Approximate values: calculated results with some random noise added.

Approximate r²SCAN+rVV10 with HSE06 band edges | SnSb2Te4 on Bi2Te2S (remark: unreliable, as it has next to no gap) | conduction band offset of SnSb2Te4 with respect to Bi2Te2S | 0.39 eV
What does approximate r²SCAN (VASP, relaxed, k points: 4) give for the impurity segregation energy from the bulk of B_Si at the a-Co0.50Si0.50/Si contact (plane 3, site 1, 4 Si neighbours, sample 3)? -0.11 eV.
With approximate r²SCAN+rVV10 with HSE06 band edges, the valence band offset of WSi2N4 with respect to Sb2Te3 for a Sb2Te3/WSi2N4 heterobilayer (remark: this method failed a lab check: barrier for holes) is 0.03 eV.
For the unrelaxed work of separation W_sep for monolayer SnS2 on CuZn(110) (remark: the sheet didn't stay whole), the approximate r²SCAN+rVV10 value is about 4.5 J/m².
What does approximate HSE06 with spin–orbit coupling give for the electron barrier height shift of B for Si in plane 2 (site 1, with 4 Si as neighbours) at a contact of amorphous Ti0.50Si0.50 on Si, sample 14? about 0.23 eV.
Note that the approximate DFT-r2SCAN minimum segregation energy for lanthanum in platinum at 900 K is -3.13 eV.
